A fitted model's guesses for real and hypothetical materials (not simulated directly).

| Formula | Symmetry | Theory | Plasmonic quality factor −ε1/ε2 at 633 nm |
|---|---|---|---|
| YMgIrZn | F-43m | ML-r²SCAN | 0.36 |